Estimates, from a fitted model

compound | ML-estimated optical dielectric constant
Mg$_4$Cr$_3$Ga$_3$SiO$_{15}$ = 3.49
Cd$_{0.9}$Zn$_{0.1}$As$_2$ = 11.1
Sn$_2$Sb$_2$Te$_5$ = 44.1
Na$_3$Ta$_3$Si$_2$O$_{13}$ = 3.50
Cr$_2$CdWSe$_2$S$_4$ = 9.6
Ge$_{0.85}$Si$_{0.15}$O$_2$ = 2.88
Nd$_3$AuO$_6$ = 4.81
Ba$_2$H$_4$Cl$_2$O$_3$ = 2.80
Rb$_2$Te$_2$P$_2$W$_3$O$_{19}$ = 3.80
Al$_{0.9}$In$_{0.1}$N = 4.34
Y$_2$CuSe$_4$O$_{12}$ = 3.44
CuAg$_3$Cl$_5$ = 4.11
Cd$_{0.9}$Bi$_{0.1}$O = 5.3
Ge$_{0.01}$Si$_{0.99}$ = 11.7
SrSm2Sc2O7 = 4.18
Al$_{0.64}$Lu$_{0.0065}$In$_{0.1235}$Ga$_{0.23}$N = 4.56
Tb$_2$Sn$_{1.95}$Ti$_{0.05}$O$_7$ = 3.99
ScI$_3$ = 4.79
CsHoSe$_2$ = 5.1
TlCl$_3$ = 3.59
Tm$_3$NbS$_7$ = 8.0
SrRb2GeS3Se = 4.10
FCl = 2.95
SbF$_5$ = 2.03
Al$_{0.3485}$B$_{0.0615}$Ga$_{0.54}$In$_{0.05}$N = 4.73
Mn$_{0.08}$Pd$_{0.92}$S$_{1.96}$ = 11.9
SrMg2P2 = 6.9
CsP$_3$ = 5.1
MgSc2O4 = 3.60
Pnma Ca$_3$GaP$_3$ = 8.2
Mn$_2$WO$_6$ = 6.2
Cd$_3$Fe$_2$S$_6$ = 6.4